| crystal | symmetry | theory | net magnetic moment μ [μB/atom] |
|---|---|---|---|
| CaIr2 | P-62m | ML-r2SCAN | 0.00 |
| ZnAs2Pd6Au6 | Imm2 | ML-r2SCAN | 0.00 |